{"formula": "yttrium silver zirconium selenide Y3Ag3ZrSe8", "sg": "R-3m", "case": "calculated at 300 K", "xc": "ML-r²SCAN+rVV10", "κ_lat without phonon-isotope scattering [W/(m·K)]": 0.64}
{"formula": "tantalum ruthenium nitride TaRuN3", "sg": "R3c", "xc": "ML-r²SCAN", "bulk modulus B [GPa]": 285}
{"formula": "VS2Cl2", "sg": "P-1", "case": "(001) surface", "xc": "ML-r²SCAN+D4", "valence band maximum below the vacuum level [eV]": 6.06}
{"formula": "Cd3Cu10Mg2S20Sn5", "sg": "C2", "case": "(10-1) face", "xc": "ML-r²SCAN", "valence band maximum below the vacuum level [eV]": 5.26}
{"formula": "AsF6Tl", "sg": "R-3", "case": "(10-14) face", "xc": "ML-r²SCAN", "surface energy γ [J m⁻²]": 0.15}
{"formula": "ZnS", "sg": "F-43m", "case": "S and Zn on each other's sites, charge: 0", "xc": "ML-r²SCAN+rVV10", "antisite pair formation energy (nearby sites) [eV]": 7.75}
{"formula": "Mn3Ni9Co intermetallic", "sg": "P1", "case": "(021) face", "xc": "ML-r²SCAN", "surface energy γ [J m⁻²]": 2.30}
{"formula": "Al(111)/Zr-terminated SrZrO3(101) interface", "xc": "ML-r²SCAN+rVV10 with HSE06 band edges", "φ_Bn [eV]": 1.31}
{"formula": "Au5Ir5Sc4Si4Ti4", "sg": "Amm2", "xc": "ML-r²SCAN", "Drude plasma frequency [eV]": 2.26}
{"formula": "AlHfKN4Si", "sg": "P21/m", "xc": "ML-r²SCAN+rVV10", "heat of formation [eV/atom]": -1.42}
{"formula": "amorphous Ga0.49Bi0.42Te0.09O1.545", "xc": "ML-r²SCAN+rVV10", "remark": "a learned potential made the glass", "mass density (ρ) [g/cm3]": 6.79}
{"formula": "cesium barium vanadium oxide Cs2BaV2O7", "sg": "R-3m", "xc": "ML-r²SCAN", "conduction-band effective mass [m0]": 4.9}